Estimates, from a fitted model

For each compound: ML-estimated melting temperature [K]; ML-estimated volume per atom [Å³/atom]; ML-estimated Hill shear modulus [GPa]; ML-estimated formation enthalpy per atom [eV per atom]
BaCdGeSe4 1218 29.5 15.7 -1.07
SCl4 254 28.2 4.17 -0.30
SH 258 16.27 4.94 -0.12
Ti13O20 2064 10.48 84 -3.17
Ca2Y2TiO7 2211 12.92 80 -3.63
K12Li2La2I6O7 1052 27.6 12.3 -1.99
CuSe4N4Cl2 424 21.8 7.7 0.16
S4Br2O15 384 15.18 9.1 -0.76
Ca2Mg 969 35.4 13.9 -0.10
Au2N 904 17.32 18.8 0.54
AsOCl 422 21.5 9.7 -1.09
Ti2Al 1787 16.67 59 -0.31
Nb26C8In9 (P4/mbm) 1953 16.06 82 -0.38
La3I10C 852 40.3 8.3 -1.31
MgSi2 1116 20.1 32.3 -0.03
YbNi3 1508 13.77 53 -0.33
Gd2P17 1160 19.63 35.9 -0.47
Zr3IrSn3 1952 20.9 66 -0.78
K3CeBr6 910 36.9 7.2 -2.12
K8CeO6 1195 20.2 21.0 -1.92
Bi0.98Sb0.02I 616 39.5 7.3 -0.33
O2AsCl 449 18.37 11.5 -1.09
EuCdGeO4 1555 14.74 36.6 -2.31
Li2ZnSiS4 1265 19.34 22.1 -1.22